compound; symmetry; system; functional; remark; (+1/0) donor level above the valence band [eV]
Al2GeSe; I-42d; antisite germanium on the aluminum sublattice; ML-hybrid DFT (HSE06); further charges may be stable; 1.4
CaTi2O5; Pbam; rhodium-for-titanium substitution; ML-r²SCAN with HSE06 band edges; further charges may be stable; 1.5
Sn2As2Te5; P-3m1; vacant tellurium site; ML-r²SCAN+rVV10 with HSE06 band edges; further charges may be stable; 0.2
BaTiTeO6; P1; vacant oxygen site; ML-hybrid DFT (HSE06); further charges may be stable; 2.3
orthorhombic arsenic anhydride; -; tantalum-for-arsenic substitution; ML-r²SCAN with HSE06 band edges; further charges may be stable; 0.9
PbHf24Si7O64; P-42m; silicon interstitial; ML-hybrid DFT (HSE06); further charges may be stable; 3.8
K2Pt(CN)4 (dipotassium tetracyanoplatinate); Imma; vacant platinum site; ML-hybrid DFT (HSE06); further charges may be stable; 2.3
brownmillerite-type C2A; -; titanium-for-aluminum substitution; ML-r²SCAN with HSE06 band edges; further charges may be stable; 3.5
KAg3S2; C2/m; strontium-for-silver substitution; ML-r²SCAN with HSE06 band edges; further charges may be stable; 1.1
BaSe2 (barium diselenide); C2/c; fluorine-for-selenium substitution; ML-hybrid DFT (HSE06); further charges may be stable; 0.5
MgPdPt2O6; Cmmm; nitrogen-for-oxygen substitution; ML-r²SCAN with HSE06 band edges; further charges may be stable; 0.0
GaAs (gallium monoarsenide); P63mc; selenium-for-arsenic substitution; ML-r²SCAN with HSE06 band edges; further charges may be stable; 1.3
YSc7Te2Se14; Pnma; antisite selenium on the scandium sublattice; ML-r²SCAN with HSE06 band edges; further charges may be stable; 0.4
Ag2CdSnS4; I-42m; Sb on Sn's site; ML-r²SCAN+rVV10 with HSE06 band edges; further charges may be stable; 1.0
Ti2Ni2AlBi; I-42d; tellurium-for-bismuth substitution; ML-hybrid DFT (HSE06); further charges may be stable; 0.6
Ag2HgGeSe4; I-4; vacant germanium site; ML-r²SCAN with HSE06 band edges; further charges may be stable; 0.5
BaTi4O9 (BT4); Pmmn; niobium-for-titanium substitution; ML-r²SCAN with HSE06 band edges; further charges may be stable; 3.9
SiC (carborundum); P63mc; boron-for-carbon substitution; ML-hybrid DFT (HSE06); further charges may be stable; 0.1
Zr3N2O3; P21/c; antisite oxygen on the nitrogen sublattice; ML-DD-RSH-CAM; further charges may be stable; 4.0
Y7As3Se6; R-3; vacant selenium site; ML-hybrid DFT (HSE06); further charges may be stable; 1.2
HgCdTeSe; R3m; arsenic-for-selenium substitution; ML-hybrid DFT (HSE06); further charges may be stable; 0.0
YCuTeS; P21/c; Zn on Cu's site; ML-hybrid DFT (HSE06); further charges may be stable; 1.1
CdPtSeO6; P-31c; vacant platinum site; ML-hybrid DFT (HSE06); further charges may be stable; 1.1
NaYMnWO6; P21; sulfur-for-oxygen substitution; ML-hybrid DFT (HSE06); further charges may be stable; 0.7